Estimates, from a fitted model

ML-estimated compression modulus [GPa]:
La₂B₅S₃F₃₉, 13
Cs3SnO2, 19
NaP(SiO3)2 [C2/c], 64
Na₂₄Sb₁₃₆, 26
Pr₃Ag₂I₃N₂O₉, 54
As1.42P0.58Te3 [R-3m], 36
YbMg₂Sn₂, 43
AlS, 32
SrY₂Br₂O₉, 69
AsRu₂, 220
Ca₃Nd₂Se₆, 50
GdCoSe₃, 68
Pr2S2(SiN2), 90
TaIrO4 [Pna21], 250
K2Ta6Zn9P2O30, 120
Mn₂S₇Sb₂, 34
Nb4VGe, 180
KGaC₂O₆, 59
Cr₂IO, 51
Mn₀.₂Zn₀.₈O, 130
Ba₃Al₂Pt₂, 36
Ga₀.₉₉Ni₀.₀₁H₃, 9
In₂Si₄CN₆, 140
Se₂₂Re, 16
GdLa₂P₂, 70
Ti₂Te, 80
Sc2Ir2O7, 220
Rh0.7Sb0.3, 180
Ni₂TiO₄, 180
Al₄CdC₅Rh₂, 170
VAsF8, 14
CsMgICl₄, 11